Estimates for ideal, clean interfaces

Ta2AlC(0001)/ScB2(10-11) interface / surrogate r²SCAN+rVV10 / ideal work of separation: 4.26 J m⁻²